These calculated values have been blurred a little, so none is exact

{"formula": "monoclinic HfO2", "case": "C_O-Ti_Hf pair", "xc": "approximate HSE06", "(+4/+2) level measured from the valence band maximum [eV]": 2.3}
{"formula": "diamond cubic Si", "sg": "Fd-3m", "case": "nearest-neighbor pair of a missing Si atom and a C atom occupying a Si site", "xc": "approximate HSE06", "binding energy (positive if they attract) (between neutral defects) [eV]": 0.1}